Output of a DFT surrogate for possibly hypothetical materials (not calculations).

Sr2Bi2O2Se3 (C2/m, No. 12), Sr-site Eu (EuSr) by ML-HSE06 (remark: further charges may be stable) → transition level above valence band (0/-1) 1.52 eV